AgNpO4 (Cmmm) by ML-r²SCAN => ΔHf -1.98 eV/atom
CuTaO4·H2O (P-1), at 300 K by ML-r²SCAN => κL (isotopically pure) 4.2 W/mK
zinc chloride (Cmce) by ML-HSE => estimated E_gap 5.52 eV
CuAu (101)/HfSiO4 (100) (zircon type) stack by ML-r2SCAN+rVV10 (remark: this method failed a lab check) => interface separation energy 0.75 J/m^2
Co(SnO3)(O2) (P1) by ML-r2SCAN+U+rVV10 => effective mass of a hole (m*h) 7.3 m_0
Ba3Zn3Fe3AgRh (R3m) by ML-r²SCAN => plasma frequency 2.10 eV
SrAg2O4 (I41/a), neutral missing Ag atom, Ag-rich by ML-r²SCAN => ΔEf 4.41 eV
amorphous Nb72P18Cr10 by ML-r²SCAN (remark: a learned potential made the glass) => mass density (ρ) 7.64 g/cm^3